Machine-learning estimates for materials that may not exist (not calculations)

| Formula | Space group | Method | Transverse sound velocity [km s⁻¹] |
|---|---|---|---|
| monoclinic CsHoTe₂ | P2/m | ML-r2SCAN+rVV10 | 1.72 |
| Ti5Ru5Sb | P3m1 | ML-r²SCAN | 3.27 |
| orthorhombic VRhSn | Pnma | ML-r²SCAN | 2.42 |
| tetragonal FeAuIr₂ | P4/mmm | ML-r²SCAN | 2.24 |
| orthorhombic Ba₃Mg₆Pd₅W | F222 | ML-r²SCAN | 1.69 |
| monoclinic La₂Mn₈FeGeC₂ | Cm | ML-r²SCAN | 2.86 |
| monoclinic Ni₁₁Pd₂Ru₂ | C2/m | ML-r²SCAN | 3.06 |
| triclinic Mn₂Al₃Cr(VO₄)₆ | P1 | ML-r2SCAN+U | 3.88 |
| rhombohedral KSmSe₂ | R3̄m | ML-r2SCAN+rVV10 | 2.31 |
| tetragonal TiZnAu | P4/nmm | ML-r²SCAN | 1.96 |
| rhombohedral V₇Sn₄ | R3̄m | ML-r²SCAN | 2.88 |
| monoclinic FrCuAg₃As₅Se₁₀ | C2 | ML-r2SCAN+rVV10 | 1.37 |
| Y2Ni3PdO4 | P-4m2 | ML-r²SCAN | 2.49 |
| hexagonal V₄AuC₂As | P6̄m2 | ML-r²SCAN | 3.35 |
| orthorhombic Sc₆YPd₅ | Immm | ML-r²SCAN | 2.28 |
| μ-Ta₇Co₆ | - | ML-r²SCAN | 2.69 |
| Y2ZnTiO6 | P21/c | ML-r2SCAN+U | 3.75 |
| hexagonal tristrontium silicate | P6₃mc | ML-r²SCAN | 3.26 |
| Y2CuGe2 | C2/m | ML-r²SCAN | 3.07 |
| monoclinic SrMg₁₁Cu | C2/m | ML-r²SCAN | 3.21 |
| cubic Sr₆Ag₅Br₃OF₂ | I23 | ML-r2SCAN+rVV10 | 1.72 |
| Y2IrPdP2 | P-6m2 | ML-r²SCAN | 2.53 |
| Mo2IrPt9 | P4/mmm | ML-r²SCAN | 2.30 |
| rhombohedral Sc₃BPt₇S | R3̄m | ML-r²SCAN | 1.98 |